Surrogate-model predictions

{"formula": "h-BN", "sg": "P63/mmc", "case": "Cd on B's site next to In on B's site", "xc": "estimated HSE06", "remark": "shallow levels aren't counted", "energy of the +1/0 transition below the conduction band bottom [eV]": 4.68}
{"formula": "bixbyite In2O3", "sg": "Ia-3", "case": "Cr at an interstitial site and W substituting for In on neighbouring sites", "xc": "ML-predicted HSE06", "remark": "shallow levels aren't counted", "energy of the +3/+2 transition below the conduction band bottom [eV]": 0.36}
{"formula": "monoclinic ZrO2", "case": "Sr replacing a Zr atom next to a vacant Zr site", "xc": "ML-predicted HSE06", "remark": "shallow levels aren't counted", "-4/-6 transition level relative to the CBM (downward) [eV]": 2.42}
{"formula": "bulk 2H-WSe2", "case": "complex of substitutional chlorine on the selenium sublattice and a carbon interstitial", "xc": "estimated HSE06", "remark": "shallow levels aren't counted", "transition level below conduction band (+3/+2) [eV]": 1.29}
{"formula": "α-quartz SiO2", "case": "complex of Ag in place of one Si atom and As at an O site", "xc": "surrogate HSE06", "remark": "shallow levels aren't counted", "transition level below conduction band (-3/-4) [eV]": 1.32}
{"formula": "zinc-blende GaP", "case": "O atom occupying a P site beside As replacing a Ga atom", "xc": "ML-HSE06", "remark": "shallow levels aren't counted", "transition level below conduction band (0/-1) [eV]": 0.57}
{"formula": "wurtzite GaN", "sg": "P63mc", "case": "interstitial Cu next to interstitial Li", "xc": "surrogate HSE06", "remark": "shallow levels aren't counted", "distance of the +2/0 level below the conduction band [eV]": 0.62}
{"formula": "antiferrodistortive TiSrO3", "case": "C at the O position neighboring vanadium in an interstitial position", "xc": "ML-HSE06 hybrid DFT", "remark": "shallow levels aren't counted", "charge-state transition level (−/2−) under the CBM [eV]": 0.12}
{"formula": "monoclinic HfO2", "case": "Li on Hf's site next to interstitial Li", "xc": "ML-estimated HSE06", "remark": "shallow levels aren't counted", "depth of the +1/0 level below the CBM [eV]": 4.93}
{"formula": "α-Al2O3", "case": "nearest-neighbour pair of the Ta-on-Al substitution and one C atom in an interstitial position", "xc": "ML-HSE06", "remark": "shallow levels aren't counted", "transition level below conduction band (+6/+4) [eV]": 6.74}
{"formula": "HfZrO4", "sg": "Pc", "case": "Ga on Hf's site next to P on O's site, an ordered alloy", "xc": "surrogate HSE06", "remark": "shallow levels aren't counted", "depth of the -2/-4 level below the CBM [eV]": 0}
{"formula": "rutile SnO2", "case": "complex of carbon at a tin site and a N_O substitution", "xc": "estimated HSE06", "remark": "shallow levels aren't counted", "+4/+3 transition level relative to the CBM (downward) [eV]": 2.09}